Surrogate-model predictions for real and hypothetical materials (not calculations)

Q: What does ML-r2SCAN with HSE06 band edges give for NbCr2 on GaN(10-10) (remark: this method failed a lab check)?
A: The Schottky barrier height for electrons is 0.71 eV.

Task: estimate the ML-DFT-r2SCAN result for a neutral missing Sr atom in rhombohedral intermetallic Sr2YRh (space group R3m) (Sr-rich limit).
Answer: formation energy E_f 1.40 eV

Task: estimate the ML-r2SCAN+rVV10 with HSE06 band edges result for a Li antisite on the Sb site in monoclinic Li2BiSbSe4 (space group P2/m) (in the growth regime where the defect forms most readily) (remark: further charges may be stable).
Answer: formation energy for EF in the middle of the band gap -0.37 eV

Q: What does ML-DFT-r2SCAN give for Sc2IrAu6 (space group C2/m)?
A: The plasma frequency is 3.89 eV.

Task: estimate the ML-r2SCAN+rVV10 with HSE06 band edges result for a C (0001) (P6_3/mmc) contact on AgCoO2 (10-10) (P6_3/mmc) (remark: this method failed a lab check).
Answer: Schottky barrier height for electrons 1.02 eV

Q: What does an ML model of the study of adsorption in HSE06 (starting from r2SCAN's structures) give for the (20-3) face of monoclinic Y3Hf9Al3NiC4 (space group C2/m)?
A: The H adsorption energy (HSE06) is -1.32 eV.

Task: estimate the ML-r2SCAN+rVV10 result for a single silver impurity atom in rhombohedral Sb (space group R-3m).
Answer: heat of solution ΔH_sol from the pure element 0.87 eV

Q: What does ML-DFT-r2SCAN give for the (001) face of triclinic vanadium selenide V11Se16 (space group P-1)?
A: The CO adsorption energy using the regularized-restored SCAN (r²SCAN) functional is -1.11 eV.

Task: estimate the ML-DD-RSH-CAM result for a Ti-for-Ca substitution in orthorhombic Ca2Ge (remark: further charges may be stable).
Answer: charge-state transition level (0/1-) referenced to the VBM 0.64 eV

Task: estimate the ML-r2SCAN and r2SCAN+rVV10 result for rhombohedral magnesium zinc sulfide MgZnS2 (space group R3m).
Answer: ε∞ 4.56

Q: What does ML-r2SCAN+U and HSE06 give for FeSe2O5 (space group C2/c)?
A: The ε∞ is 3.68.

Q: What does ML-DFT-r2SCAN give for rhombohedral potassium gold sulfide KAu31S16 (space group R-3m) (evaluated at temperature T = 300 K)?
A: The lattice contribution to thermal conductivity in the isotopically pure limit is 0.64 W/mK.